Surrogate-model predictions

| formula | method | remark | work of separation [J/m²] |
|---|---|---|---|
| Nb₃B₂(110) [P4/mbm] deposited on SiO₂(101) [P4₁2₁2] | ML-predicted r2SCAN+rVV10 | this method failed a lab check: work of separation | 2.89 |
| film of Cd(0001) on Sn-terminated Zr₂SnC(0001) | ML-predicted r2SCAN+rVV10 | this method has passed no lab check, and failed one on pairs that react | 1.3 |
| LaCu₂(0001) [P6/mmm] deposited on K₂Se(110) [Fm3̄m] | ML-predicted r2SCAN+rVV10 | this method failed a lab check: work of separation | 0.82 |
| ZrO₂(110) [Fm3̄m] deposited on AgGaTe₂(110) [I4̄2d] | ML-predicted r2SCAN+rVV10 | - | 0.81 |
| ScF₃(100) [Pm3̄m] deposited on SrHBr(001) [P4/nmm] | ML-predicted r2SCAN+rVV10 | - | 0.43 |
| WTe₂(001) [Pmn2₁] deposited on TaC(100) [Fm3̄m] | ML-predicted r2SCAN+rVV10 | - | 0.89 |
| Cmce Ga(100) on Cmcm LaRh(111) | ML-predicted r2SCAN+rVV10 | - | 2.3 |
| Cu(111) [Fm3̄m] deposited on RbHoSe₂(0001) [R3̄m] | ML-predicted r2SCAN+rVV10 | this method failed a lab check: work of separation | 0.34 |
| RuAl₂(001) [Fddd] deposited on PtF₄(100) [Fdd2] | ML-predicted r2SCAN+rVV10 | - | 4.22 |
| Fm-3m NbN(100) on R-3m NaRhO2(0001) | ML-predicted r2SCAN+rVV10 | this method failed a lab check: work of separation | 0.47 |
| Al(110) [Fm3̄m] deposited on Na(110) [Im3̄m] | ML-predicted r2SCAN+rVV10 | - | 0.94 |
| Pd₁₃Te₃(100) [Fd3̄m] deposited on Co(111) [Fm3̄m] | ML-predicted r2SCAN+rVV10 | - | 3.06 |
| film of Sc(0001) on C49-type TiSi₂(010) | ML-predicted r2SCAN+rVV10 | this method has passed no lab check, and failed one on pairs that react | 3.29 |
| TiO₂(110) [P4₂/mnm] deposited on ScNiSb(110) [F4̄3m] | ML-predicted r2SCAN+rVV10 | - | 1.14 |
| P63/mmc Sr(10-10) on P63/mmc Be(0001) | ML-predicted r2SCAN+rVV10 | - | 1.89 |
| Cu₆Sn₅(001) [C2/c] deposited on BaI₂(101) [Pnma] | ML-predicted r2SCAN+rVV10 | this method failed a lab check: work of separation | 0.46 |